Estimates for ideal, clean interfaces

Task: estimate the ML-predicted r2SCAN+rVV10 result for the PbF$_{2}$(111)–Tl(0001) interface (remark: this method failed a lab check: a work of adhesion's change between two substrates).
Answer: separation work 0.45 J/m^2

Q: What does ML-predicted r2SCAN+rVV10 give for a film of hexagonal Ti$_{3}$SiC$_{2}$(0001) on rhombohedral B$_{6}$P(01$\bar{1}$2) (remark: this method failed a lab check: work of separation)?
A: The ideal work of separation (W$_{sep}$) is 5.37 J/m^2.

Task: estimate the ML-predicted r2SCAN+rVV10 result for a film of tetragonal NbAs(103) on rhombohedral SrCN$_{2}$(11$\bar{2}$0) (remark: this method failed a lab check: work of separation).
Answer: ideal work of separation (W$_{sep}$) 0.77 J/m^2

Q: What does ML-predicted r2SCAN+rVV10 give for a film of orthorhombic BaBr$_{2}$(001) on rhombohedral La$_{4}$Ti$_{3}$O$_{12}$(0001)?
A: The ideal work of separation (W$_{sep}$) is 0.59 J/m^2.

Q: What does ML-predicted r2SCAN+rVV10 give for a film of hexagonal LaCu$_{2}$(10$\bar{1}$1) on cubic Al(111)?
A: The ideal work of separation (W$_{sep}$) is 2.25 J/m^2.

Q: What does ML-predicted r2SCAN+rVV10 give for a film of orthorhombic ZrGe$_{2}$(010) on tetragonal Gd$_{2}$BiO$_{2}$(101)?
A: The ideal work of separation (W$_{sep}$) is 1.72 J/m^2.

Task: estimate the ML-predicted r2SCAN+rVV10 result for a film of cubic Al(111) on orthorhombic PtGe$_{2}$(110).
Answer: ideal work of separation (W$_{sep}$) 1.52 J/m^2

Task: estimate the ML-predicted r2SCAN+rVV10 result for a film of rhombohedral NaHoS$_{2}$(0001) on hexagonal InGaO$_{3}$(10$\bar{1}$0).
Answer: ideal work of separation (W$_{sep}$) 0.7 J/m^2

Task: estimate the ML-predicted r2SCAN+rVV10 result for the NaTaO$_{3}$(010)–Ag(111) interface (remark: this method failed a lab check: a work of adhesion's change between two substrates).
Answer: separation work 0.52 J/m^2

Task: estimate the ML-predicted r2SCAN+rVV10 result for a film of tetragonal W$_{5}$Si$_{3}$(110) on cubic Al(110).
Answer: ideal work of separation (W$_{sep}$) 3.29 J/m^2

Task: estimate the ML-predicted r2SCAN+rVV10 result for a film of cubic BaSnO$_{3}$(110) on rhombohedral NaInSe$_{2}$(11$\bar{2}$0).
Answer: ideal work of separation (W$_{sep}$) 1.38 J/m^2

Task: estimate the ML-predicted r2SCAN+rVV10 result for a film of tetragonal CsAgO(110) on trigonal Hf$_{2}$N$_{2}$S(0001).
Answer: ideal work of separation (W$_{sep}$) 0.44 J/m^2